Approximate values: calculated results with some random noise added.

When S substituting for Ge in atomic layer 1 (site 7, coordinated by 3 Ti, 2 Ge and 1 Si) in wide sample 3 of the interface between Si₀.₅Ge₀.₅ and amorphous Ti₀.₅₀(Si,Ge)0.50 is treated with approximate r2SCAN (VASP, unrelaxed), the n-SBH change is about -0.2 eV.
For B for Si in the film (site 10, with 5 Ti, 2 Ge and 2 Si as neighbours) at a contact of amorphous Ti0.33(Si,Ge)0.67 on Si0.5Ge0.5, sample 3, we find the approximate r2SCAN (VASP, relaxed) n-SBH change to be about 0.09 eV.
The n-SBH change obtained with approximate HSE06 with spin–orbit coupling for substitutional S on Si site 12 (7 Ti neighbors) in the amorphous Ti₀.₅₀Si₀.₅₀ contact film on Si (sample 13) is about 0.03 eV.
Here the n-SBH change for the P-doped Si₀.₅Ge₀.₅/a-Ti₀.₆₂(Si,Ge)0.38 contact (dopant replacing Si in plane 1, site 4, coordination 2 Ti + 3 Ge, sample 1) is given by approximate HSE06 with spin–orbit coupling as about -0.2 eV.
This section concerns the antimony dopant replacing silicon at site 1 of atomic plane 4 (coordinated by 4 Si) at the interface between silicon and amorphous Ni₀.₅₀Si₀.₅₀, sample 1, whose n-SBH change in approximate HSE06 with spin–orbit coupling is -0.83 eV.
Checked the approximate r2SCAN (Ansatz, on VASP's structure, k points: 4, spin orbit: False) n-SBH change for In substituting for Si in atomic layer 1 (site 1, coordinated by 3 Ti, 2 Ge and 1 Si) in sample 3 of an amorphous Ti₀.₆₂(Si,Ge)0.38 contact on Si₀.₅Ge₀.₅ and got about -0.03 eV.
Modelling As for Si in plane 1 (site 3, with 4 Ti and 2 Si as neighbours) at a contact of amorphous Ti0.50Si0.50 on Si, sample 14 with approximate r2SCAN (VASP, relaxed), one finds that the n-SBH change is about 0.11 eV.
For an amorphous Ti₀.₅₀(Si,Ge)0.50 contact on Si₀.₅Ge₀.₅ (sample 5) with As next to 2 Ti, 2 Ge and 3 Si atoms at void site 2 of the film, approximate r2SCAN (VASP, relaxed) gives the n-SBH change as about -0.03 eV.
Question: For wide sample 3 of an amorphous Ti₀.₅₀Si₀.₅₀ contact on Si with Ga at interstitial site 1 of the film (neighbours: 2 Ti, 6 Si), what is the n-SBH change in approximate HSE06 with spin–orbit coupling? Answer: about -0.10 eV.
Next is the C impurity occupying Si site 1 in the amorphous Ti₀.₅₀Si₀.₅₀ contact film on Si (sample 11, neighbouring atoms: 6 Ti and 2 Si), where approximate r2SCAN (Ansatz, unrelaxed) puts the n-SBH change at 0.0 eV.
Entry for P for Si in plane 2 (site 2, with 1 Co and 4 Si as neighbours) at a contact of amorphous Co0.50Si0.50 on Si, sample 1: approximate r2SCAN (VASP, relaxed) n-SBH change = about -0.2 eV.
The predicted n-SBH change for sample 6 of the contact of amorphous Ti₀.₅₀(Si,Ge)0.50 on Si₀.₅Ge₀.₅ with Ge replaced by Sb at plane 4, site 3 (1 Ge and 3 Si neighbours), using approximate HSE06 (VASP, unrelaxed, spin orbit: False), is -0.88 eV.
Evaluating the n-SBH change for the antimony dopant replacing silicon at site 4 of atomic plane 3 (coordinated by 4 Si) at the interface between silicon and amorphous Ti₀.₅₀Si₀.₅₀, sample 14 with approximate HSE06 (VASP, unrelaxed) gives -0.4 eV.
